Machine-learning estimates for possibly hypothetical materials (not calculations)

BaV2O6 (Pbam, No. 55) by ML-r2SCAN and PBEsol+U -> high-frequency dielectric constant 5.48
CaZn3O4 (Pmn21, No. 31), (100) facet by ML-DFT-r2SCAN -> specific surface energy 0.89 J m⁻²
Ga2SSe2 (R3m, No. 160) by ML-r2SCAN and r2SCAN+rVV10 -> high-frequency dielectric constant 6.57
amorphous iron-silicon-nitrogen (21 at.% Fe, 67 at.% Si and 12 at.% N, density 2.502 g/cm³) by ML-r2SCAN+rVV10 (remark: a learned potential made the glass) -> ΔE_f -0.06 eV per atom
HfNb9TcRu (C2/m, No. 12) by ML-DFT-r2SCAN -> compression modulus 190 GPa
amorphous Co63Te10Ta20Cu7 by ML-DFT-r2SCAN (remark: a learned potential made the glass) -> dens. 11.03 g/cm3
interface between Ir (001) and Mo2C (101) by ML-r2SCAN+rVV10 (remark: this method failed a lab check) -> separation work 5.03 J m⁻²
In0.125Ga0.875As0.125P0.875/AlAs1−xPx (x = 0.1875) interface on a (001) InP substrate by ML-HSE06 with spin–orbit coupling (remark: this method failed a lab check) -> CBO (second layer relative to the first layer) 0.05 eV
amorphous Ti14.9Ba13.1Ta8.3O63.7 by ML-r2SCAN with HSE06's shift (remark: a learned potential made the glass; this method failed a lab check) -> estimated E_g (Tauc) 4.60 eV
amorphous Mo7Te27S66 by ML-r2SCAN+rVV10 (remark: a learned potential made the glass) -> E-modulus 15.7 GPa
Rb2NiVS4 (Fddd, No. 70) by ML-r2SCAN+rVV10 -> estimated energy gap 0.41 eV
HfSiTe homobilayer by ML-r2SCAN+rVV10 (remark: this method failed a lab check) -> work of adhesion (W_ad) 0.442 J m⁻²
MoSe2 (0001) [P63/mmc]/CuAlSe2 (101) [I-42d] interface by ML-r2SCAN+rVV10 with HSE06 band edges -> VBO (film relative to the substrate) 0.30 eV
amorphous FeB by ML-DFT-r2SCAN (remark: a learned potential made the glass; the modulus is about 15% above a fully relaxed glass's) -> E-modulus 231 GPa
La6Ru2Ag (C2/m), (111) surface by ML-DFT-r2SCAN -> specific surface energy 0.70 J m⁻²
Ti3YbSb2 (P4/mmm, No. 123) by ML-DFT-r2SCAN -> G-modulus 47.7 GPa
GaAs1−xSbx (x = 0.25)/In0.125Al0.4375Ga0.4375As interface on a (001) GaAs substrate by ML-HSE06 with spin–orbit coupling (remark: this method failed a lab check) -> CBO (second layer relative to the first layer) 0.24 eV
SrGa2O4 (I-4, No. 82), (211) facet, from the bulk band edges by ML-DFT-r2SCAN -> ionisation energy 6.98 eV
ZnO (F-43m, No. 216), point defect H_i by ML-DFT-HSE06 (remark: further charges may be stable) -> donor level (1+/0) above E_v 2.40 eV
Gd3InSi (Cmmm), (110) surface by ML-DFT-r2SCAN -> E_vac − E_F 3.28 eV
Ge0.9375Sn0.0625/Si0.875Ge0.125 on In0.36Ga0.64As(001) by ML-HSE06 with spin–orbit coupling (remark: this method failed a lab check) -> VBO (first layer relative to the second layer) 0.46 eV
Ti3NbNiCu3 (Cmmm, No. 65) by ML-DFT-r2SCAN -> estimated energy gap 0.00 eV
Ni13Ga2O16 (P6122, No. 178) by ML-r2SCAN+U -> G-modulus 103 GPa
amorphous germanium-tellurium-sulfur (55 at.% Ge, 34 at.% Te and 11 at.% S) by ML-r2SCAN+rVV10 (remark: a learned potential made the glass) -> E-modulus 35.3 GPa